A fitted model's guesses for possibly hypothetical materials:

Task: estimate the ML-r2SCAN result for ZrCoAs2 in No. 129.
Answer: minimum plasma energy ħω_p 2.7 eV

Q: What does ML-r2SCAN give for In3Pd4Al4 in No. 71?
A: The minimum plasma energy ħω_p is 4.4 eV.

Task: estimate the ML-r2SCAN result for Sr3Cu4Mn4 in Immm.
Answer: minimum plasma energy ħω_p 1.8 eV

Task: estimate the ML-r2SCAN result for Ba2La2Mg6Ni3Ag5 in No. 42.
Answer: minimum plasma energy ħω_p 2.4 eV

Task: estimate the ML-r2SCAN result for Nb3Fe8Al in No. 156.
Answer: minimum plasma energy ħω_p 1.9 eV

Q: What does ML-r2SCAN give for HfMg2Mn3Ir6Pd6 in No. 187?
A: The minimum plasma energy ħω_p is 2.1 eV.

Q: What does ML-r2SCAN give for V2Zr3Si4 in No. 14?
A: The minimum plasma energy ħω_p is 2.2 eV.

Task: estimate the ML-r2SCAN result for Y8CoN3S3 in No. 166.
Answer: minimum plasma energy ħω_p 1.3 eV